Compound	Symmetry	System	Functional	Remark	Donor level (+/0) above Ev [eV]
orthorhombic ordered Mg0.75Hg0.25O	Cmmm, #65	substitutional Tm on the Mg site	ML-r2SCAN with HSE06 band edges	further charges may be stable; 4f levels left out	2.1
tetragonal ordered In0.5Al0.5N	I-42d, #122	substitutional Si on the Al site	ML-DD-RSH-CAM	further charges may be stable	3.0
monoclinic ordered Cd0.5Zn0.5Te	Cm, #8	antisite Te on the Cd sublattice	ML-r2SCAN+rVV10 with HSE06 band edges	further charges may be stable	0.4
orthorhombic Bi2WO6 (bismuth tungstate)	Pmn21, #31	antisite Bi on the W sublattice	ML-r2SCAN with HSE06 band edges	further charges may be stable	0.5
ZrS2	R-3m	Nb on Zr's site	ML-r2SCAN+rVV10 with HSE06 band edges	further charges may be stable	1.0
cubic ordered Rb0.875Li0.125Si	Pa-3, #205	antisite Li on the Si sublattice	ML-DD-RSH-CAM	further charges may be stable	1.1
NaAuO2	P21/c	interstitial O	ML-HSE	further charges may be stable	0.4
monoclinic GaAl2As3	Cc, #9	substitutional Si on the Ga site	ML-HSE	further charges may be stable	2.0
cubic Ag2O (silver oxide)	Pn-3m, #224	substitutional Rh on the Ag site	ML-r2SCAN with HSE06 band edges	further charges may be stable	0.6
hexagonal LiBaAs	P-6m2, #187	substitutional Ni on the Li site	ML-r2SCAN+rVV10 with HSE06 band edges	further charges may be stable	0.5
triclinic MgThGeO5	P-1, #2	antisite Ge on the Th sublattice	ML-DD-RSH-CAM	further charges may be stable	2.1
ScGa3As4	P-43m	As vacancy	ML-DD-RSH-CAM	further charges may be stable	1.0